Neither calculated nor measured, every value below is a machine-learned model's estimate of what the named method would find. Some random noise has been added.

For a vacancy of O next to interstitial Ag in wurtzite BeO (P63mc), the association energy for neutral defects (positive = bound) expected from ML-HSE06 is 5.5 eV.
For the nearest-neighbour pair of a vacancy on the Mo sublattice and Sc occupying one Mo site in 1L-MoSe2, ML-HSE06 gives the binding energy (separated minus paired, all defects neutral) as about 0.58 eV.
ML-HSE06 predicts the binding energy (positive if they attract) (between neutral defects) for the Te–Sc complex (Te_O–Sc_Sn) in rutile tin(IV) oxide (P42/mnm) to be 1.95 eV.
Here the relaxed adhesion energy (work per area to split the interface, minimized over which surface keeps the impurity) for Ag(111) on Ti-terminated Ti2SC(0001) with H at 3/4 monolayer coverage where the two meet (remark: this method has passed no lab check, and failed one on pairs that react) is given by ML-r²SCAN+rVV10 as about 1.3 J/m².
Checked the ML-r²SCAN work of separation (relaxed separated slabs minus the joined interface, per unit area, with the impurity on its preferred side) for VN(001) covered first with 10.6 H atoms per square nanometre and then with Al(001) (remark: not checked against measurements) and got 0.5 J/m².
The binding energy (positive if they attract) (between neutral defects) obtained with ML-HSE06 for a Cl-for-O substitution paired with interstitial Ti in bixbyite indium oxide is -0.75 eV.
What does ML-HSE06 give for the interstitial detachment energy (cost of moving the added interstitial far from the cluster, all species neutral) of the Pt interstitial bound to a single Ga3V defect in diamond-cubic germanium (Fd-3m, no. 227)? 3.93 eV.
The ML-r²SCAN number for the segregation energy (minimum dopant energy over interface sites minus its energy within the semiconductor) of substitutional Ga located at the Ge(110)/ZrSi boundary (remark: an idealized interface) is about -0.4 eV.
Within ML-r²SCAN, the relaxed separation energy per unit area for the Sn(100)/B-terminated HfB2(0001) interface with H impurities at 8.8e14 cm⁻² (remark: not checked against measurements) comes to 0.3 J/m².
Evaluating the binding energy of the complex (neutral pair from neutral constituents, positive = bound) for the Ga_B–H_i pair in h-BN with ML-HSE06 gives about 1.9 eV.
With ML-HSE06, the binding energy E$_{b}$ (positive means attraction) for neutral pair from neutral constituents for the B$_\text{i}$-V$_\text{O}$ complex in m-HfO$_{2}$ is about 1.4 eV.
Entry for LaOBr(001) covered first with P impurities at 1.0e15 cm⁻² and then with W(110) (remark: this method failed a lab check: a work of adhesion's change between two substrates): ML-r²SCAN+rVV10 film-substrate work of separation (including relaxation, with the impurity remaining on the surface where it is more stable) = 0.4 J/m².
Here the work of separation (relaxed, with the impurity staying on whichever surface gives the lower energy) for Mo(110) on rock salt-structured TaN(001) with Cl at a dose of 1.0e15 cm^-2 trapped beneath the film (remark: this method has passed no lab check, and failed one on pairs that react) is given by ML-r²SCAN+rVV10 as 1.29 J/m².
For K(110) on WSi2(001) with Zr at a dose of 3.2e14 cm^-2 trapped beneath the film (remark: not checked against measurements), the relaxed adhesion energy (work per area to split the interface, minimized over which surface keeps the impurity) at the ML-r²SCAN level of theory is 0.8 J/m².
